Surrogate-model predictions

Formula; Theory; Remark; Work of separation [J m⁻²]
ScNiSb (100)/AgAlSe₂ (101) interface; ML-r²SCAN+rVV10; -; 1.19
LaBr₃ (112̄0)/ScAuSn (100) interface; ML-r²SCAN+rVV10; -; 0.73
HgPo (110)/SrTa₂O₆ (001) interface; ML-r²SCAN+rVV10; this method failed a lab check: work of separation; 0.55
SnF₃ (110)/Cu₃TaTe₄ (110) interface; ML-r²SCAN+rVV10; -; 0.47
Na (110) bonded to WSi₂ (001); ML-r²SCAN+rVV10; this method has passed no lab check, and failed one on pairs that react; 1.54
LaZn₅ (112̄1)/MnSb (101̄0) interface; ML-r²SCAN+rVV10; -; 1.72
Sc₂C (101̄0)/Cr₃C₂ (001) interface; ML-r²SCAN+rVV10; -; 3.1
Fdd2 Au2O3(010) on Fd-3m Bi2Sn2O7(110); ML-r²SCAN+rVV10; -; 1.37
YPt₃ (110)/NaF (100) interface; ML-r²SCAN+rVV10; this method failed a lab check: work of separation; 0.73
Tm (0001)/SnF₃ (110) interface; ML-r²SCAN+rVV10; this method failed a lab check: work of separation; 4.16
Ni₃N (0001)/ZrN (100) interface; ML-r²SCAN+rVV10; -; 3.23
YCo₅ (101̄0)/InF₃ (101̄4) interface; ML-r²SCAN+rVV10; this method failed a lab check: work of separation; 3.11